According to ML-r2SCAN with HSE06 band edges, the ErS/Cd2SeTe(001) interface (remark: this method failed a lab check; 4f levels left out) has an n-SBH of -0.1 eV.

According to ML-r2SCAN with HSE06 band edges, the LaPd5/BP(001) interface (remark: this method failed a lab check) has an n-SBH of 1.3 eV.

At the ML-r2SCAN with HSE06 band edges level, the V3Ge/ZnO(10-10) interface (remark: this method failed a lab check) shows an n-SBH of -0.1 eV.

According to ML-r2SCAN with HSE06 band edges, the Mo2N/Si(110) interface (remark: this method failed a lab check) has an n-SBH of 0.5 eV.

At the ML-r2SCAN with HSE06 band edges level, the WB/6H-SiC(000-1) interface (remark: this method failed a lab check) shows an n-SBH of 1.0 eV.

According to ML-r2SCAN with HSE06 band edges, the ZrMo2/AlGaN2(10-10) interface (remark: this method failed a lab check) has an n-SBH of 1.6 eV.

According to ML-r2SCAN with HSE06 band edges, the CoSn2/CdZnTe2(001) interface (remark: this method failed a lab check) has an n-SBH of 0.7 eV.

At the ML-r2SCAN with HSE06 band edges level, the TiSb2/GaP(001) interface (remark: this method failed a lab check) shows an n-SBH of 1.1 eV.

According to ML-r2SCAN with HSE06 band edges, NbPt2 on N-terminated diamond(110) (remark: this method failed a lab check) has an n-SBH of 2.6 eV.

At the ML-r2SCAN with HSE06 band edges level, the TiAl3/AlN(0001) interface (remark: this method failed a lab check) shows an n-SBH of 2.8 eV.

At the ML-r2SCAN with HSE06 band edges level, the TiPdGe/AlP(001) interface (remark: this method failed a lab check) shows an n-SBH of 0.6 eV.

At the ML-r2SCAN with HSE06 band edges level, the ZrOs/Si(110) interface (remark: this method failed a lab check) shows an n-SBH of 0.3 eV.

According to ML-r2SCAN with HSE06 band edges, Hf3Si2 on AlN(0001) (remark: this method failed a lab check) has an n-SBH of 2.1 eV.

According to ML-r2SCAN with HSE06 band edges, VAu2 on AlGaAs2(001) (remark: this method failed a lab check) has an n-SBH of 1.0 eV.

At the ML-r2SCAN with HSE06 band edges level, TaSi2 on β-Ga2O3(-201) (remark: this method failed a lab check) shows an n-SBH of 0.0 eV.

According to ML-r2SCAN with HSE06 band edges, the WGe2/Si(110) interface, with segregated Y (remark: this method failed a lab check) has an n-SBH of 0.4 eV.